Machine-learning estimates, not calculations

{"formula": "monoclinic HfO₂", "sg": "P2₁/c", "case": "interstitial oxygen adjacent to a lutetium-for-hafnium substitution", "xc": "ML-predicted hybrid DFT (HSE06)", "binding energy of the complex for Fermi level at the host's own trapped hole's level (> 0 is attractive) [eV]": 0.55}
{"formula": "MgO", "case": "strontium-for-magnesium substitution adjacent to a nitrogen-for-oxygen substitution", "xc": "ML-estimated hybrid DFT (HSE06)", "remark": "shallow levels aren't counted", "charge-state transition level (2+/+) referenced to the VBM [eV]": 0.51}
{"formula": "3C-SiC", "sg": "F-43m", "case": "N on Si's site next to interstitial H", "xc": "ML-predicted hybrid DFT (HSE06)", "remark": "shallow levels aren't counted", "charge-state transition level (+/0) referenced to the VBM [eV]": 1.16}
{"formula": "α-quartz SiO2", "sg": "P3221", "case": "C on O's site next to Sc on Si's site", "xc": "surrogate hybrid DFT (HSE06)", "remark": "shallow levels aren't counted", "charge-state transition level (0/-) referenced to the VBM [eV]": 4.32}
{"formula": "GaAs", "case": "chromium interstitial defect adjacent to a lithium-for-gallium substitution", "xc": "estimated hybrid DFT (HSE06)", "remark": "shallow levels aren't counted", "charge-state transition level (+/0) referenced to the VBM [eV]": 0}
{"formula": "Si", "case": "sodium interstitial defect adjacent to phosphorus on a lattice site", "xc": "ML-estimated hybrid DFT (HSE06)", "binding energy of the complex for P_Si⁺ + Naᵢ⁺ ⇌ (P_Si-Naᵢ)²⁺ (> 0 is attractive) [eV]": -0.54}
{"formula": "AlN", "case": "scandium-for-aluminum substitution adjacent to a magnesium-for-aluminum substitution", "xc": "surrogate hybrid DFT (HSE06)", "binding energy of the complex for neutral pair from neutral constituents (> 0 is attractive) [eV]": 0.04}
{"formula": "HfSiO4", "sg": "I41/amd", "case": "La on Si's site next to P on O's site", "xc": "ML-estimated hybrid DFT (HSE06)", "binding energy of the complex for La_Si⁻ + P_O⁰ ⇌ (La_Si-P_O)⁻ (> 0 is attractive) [eV]": 0.67}
{"formula": "beta-Ga₂O₃", "sg": "C2/m", "case": "nickel interstitial defect adjacent to a lithium interstitial defect", "xc": "ML-predicted hybrid DFT (HSE06)", "binding energy of the complex for Liᵢ⁺ + Niᵢ⁺ ⇌ (Liᵢ-Niᵢ)²⁺ (> 0 is attractive) [eV]": -0.31}
{"formula": "baddeleyite (ZrO₂)", "case": "carbon interstitial defect adjacent to the oxygen vacancy", "xc": "surrogate hybrid DFT (HSE06)", "binding energy of the complex for Fermi level at the conduction band minimum (> 0 is attractive) [eV]": 1.23}
{"formula": "beta-Si3N4", "sg": "P63/m", "case": "In on Si's site next to a vacancy of Si", "xc": "ML-predicted hybrid DFT (HSE06)", "remark": "shallow levels aren't counted", "charge-state transition level (4-/5-) referenced to the VBM [eV]": 3.89}
{"formula": "Ge", "case": "zinc on a lattice site adjacent to cobalt on a lattice site", "xc": "ML-predicted hybrid DFT (HSE06)", "remark": "shallow levels aren't counted", "charge-state transition level (0/-) referenced to the VBM [eV]": 0.08}
{"formula": "rutile GeO₂", "sg": "P4₂/mnm", "case": "zirconium-for-germanium substitution adjacent to a fluorine-for-oxygen substitution", "xc": "surrogate hybrid DFT (HSE06)", "binding energy of the complex for F_O⁺ + Zr_Ge⁰ ⇌ (F_O-Zr_Ge)⁺ (> 0 is attractive) [eV]": 0.17}
{"formula": "C", "sg": "Fd-3m", "case": "P on C's site next to interstitial K", "xc": "ML-hybrid DFT (HSE06)", "remark": "shallow levels aren't counted", "charge-state transition level (+/0) referenced to the VBM [eV]": 4.3}
{"formula": "α-Al2O3", "sg": "R-3c", "case": "interstitial F next to interstitial Mn", "xc": "surrogate hybrid DFT (HSE06)", "remark": "shallow levels aren't counted", "charge-state transition level (2+/+) referenced to the VBM [eV]": 2.03}
{"formula": "2H-MoS2", "sg": "P63/mmc", "case": "Si on Mo's site next to interstitial O", "xc": "surrogate hybrid DFT (HSE06)", "remark": "shallow levels aren't counted", "charge-state transition level (0/-) referenced to the VBM [eV]": 0.47}
{"formula": "GaN", "case": "zinc-for-gallium substitution adjacent to a sodium-for-gallium substitution", "xc": "estimated hybrid DFT (HSE06)", "binding energy of the complex for neutral pair from neutral constituents (> 0 is attractive) [eV]": 0.85}
{"formula": "HfZrO₄", "sg": "Pc", "case": "sulfur-for-oxygen substitution adjacent to a carbon-for-zirconium substitution, ordered alloy", "xc": "ML-hybrid DFT (HSE06)", "binding energy of the complex for Fermi level at the conduction band minimum (> 0 is attractive) [eV]": 1.87}
{"formula": "2H-WS₂", "sg": "P6₃/mmc", "case": "sulfur vacancy adjacent to a titanium-for-tungsten substitution", "xc": "estimated hybrid DFT (HSE06)", "binding energy of the complex for Ti_W⁰ + V_S⁰ ⇌ (Ti_W-V_S)⁰ (> 0 is attractive) [eV]": 0.36}
{"formula": "zinc-blende SiGe", "case": "phosphorus-for-germanium substitution adjacent to a boron-for-silicon substitution, ordered alloy", "xc": "ML-hybrid DFT (HSE06)", "binding energy of the complex for B_Si⁻ + P_Ge⁺ ⇌ (B_Si-P_Ge)⁰ (> 0 is attractive) [eV]": 0.3}
{"formula": "ZnSe", "case": "interstitial indium (Inᵢ) diffusion, q=+1", "xc": "ML-hybrid DFT (HSE06)", "migration barrier [eV]": 0.95}
{"formula": "wurtzite BeO", "case": "nitrogen interstitial defect adjacent to an iron interstitial defect", "xc": "estimated hybrid DFT (HSE06)", "remark": "shallow levels aren't counted", "charge-state transition level (-/2-) referenced to the VBM [eV]": 7.43}